LiPd2Ge (space group Fm-3m, no. 225)
functional: ML-r2SCAN
R at λ = 650 nm: 70.5 %

Ba3Ga14Ag15Sn7 (space group R-3m, no. 166)
functional: ML-r2SCAN
R at λ = 650 nm: 72.9 %

Ho3Te4 (space group R-3m, no. 166)
functional: ML-r2SCAN+rVV10
R at λ = 650 nm: 25.5 %

Ni2Ge3Pd9C (space group Pmc21)
functional: ML-r2SCAN
R at λ = 650 nm: 58.7 %